Surrogate-model predictions

Crystal  Functional  Work of separation [J m⁻²]
R-3m Bi(0001) on Fd-3m HfW2(111)  estimated r2SCAN+rVV10  2.75
YOF(01-12) (R-3m)/GaSe(0001) (P-6m2) interface  estimated r2SCAN+rVV10  0.42